According to ML-r2SCAN+rVV10 with HSE06 band edges, Ca3Ti2O7(100)/LaSeF(0001) has a band offset VBM(film) − VBM(substrate) of -1.59 eV. At the ML-r2SCAN+rVV10 with HSE06 band edges level, an antimony-on-gallium antisite defect (Sb_Ga) in GaSbAu2Se6 [P2/c, no. 13] (in the growth that favours it most) (remark: further charges may be stable) shows an E_form (E_F at midgap) of 0.53 eV. At the ML-r²SCAN level, La and Be on each other's sites in BeLaSi [I4/mmm, no. 139] (charge: 0) shows an energy cost of swapping two nearby atoms of 4.22 eV. At the ML-HSE06 + SOC level, Si0.875Ge0.0625Sn0.0625/Sn on Ge(110) (remark: this method failed a lab check) shows a band offset CBM(second layer) − CBM(first layer) of 0.15 eV. At the ML-r2SCAN+rVV10 level, amorphous Al82Si18 oxynitride with 66% N (remark: a learned potential made the glass) shows an energy of formation of -1.90 eV per atom. According to ML-r2SCAN with HSE06 band edges, lead substituting for bismuth (Pb_Bi) in Bi2CaO4 [C2/c, no. 15] (remark: further charges may be stable) has a trap level E_t − E_v (0/−) of 1.10 eV. According to ML-r²SCAN, Be4AsPH2 [P-1, no. 2] has a hole eff. mass of 0.59 mₑ. According to ML-r2SCAN with HSE06 band edges, hafnium substituting for gallium (Hf_Ga) in GaHg2CuS4 [I-4, no. 82] (remark: further charges may be stable) has a trap level E_t − E_v (+/0) of 0.93 eV. At the ML-r2SCAN+rVV10 with HSE06 band edges level, Mo(110) on top of MgGa2O4(001) (spinel type) shows an n-type Schottky barrier height of 1.12 eV. According to ML-HSEsol, VAl2GaO6 [R3, no. 146] has a predicted band gap of 3.33 eV. According to ML-r²SCAN, Ba3Cu2O5 [Pbca] has a K_0 of 89 GPa. At the ML-r2SCAN+rVV10 level, As3Se2 [R-3m, no. 166] shows a formation energy from the elements of -0.01 eV per atom.